formula & space group & case & theory & remark & result \\
\hline
cubic ZnRh$_{2}$Se$_{4}$ & Fd$\bar{3}$m & Dy$_\text{Zn}$ & ML-r²SCAN with HSE06 band edges & further charges may be stable; 4f levels left out & (+/0) defect level above the top of the valence band 1.3 eV \\
amorphous 36.4Al$_{2}$O$_{3}$-33.1La$_{2}$O$_{3}$-20.3SiO$_{2}$-10.2SrO (mol%) & - & - & an ML model of a learned potential & - & density 4.5 g cm⁻³ \\
CaIrTe3 & P3m1 & (10-13) surface & ML-r2SCAN & - & surface energy σ 0.4 J m-2 \\
cubic Ti$_{2}$C(100) grown on cubic ZrO$_{2}$(111) & - & - & ML-r²SCAN+rVV10 & this method failed a lab check & interface separation energy 2.2 J m-2 \\
hexagonal MoS$_{2}$(0001) grown on hexagonal CdS(10$\bar{1}$0) & - & - & ML-r²SCAN+rVV10 & this method failed a lab check & interface separation energy 0.3 J m-2 \\
SrMo2O2(V2O7)2 & P21/c & (100) surface, from the bulk band edges & ML-r²SCAN+U & - & ionization potential (IP) 6.9 eV \\
monoclinic Y$_{3}$Pd$_{2}$Si$_{4}$ & C2/m & Si/Pd site exchange, charge: 0 & ML-r2SCAN & - & antisite pair formation energy (nearby sites) 0.9 eV \\
Nd2Ti3O8N2 & Pbcn & - & ML-r²SCAN+rVV10 & - & formation energy -3.0 eV atom⁻¹ \\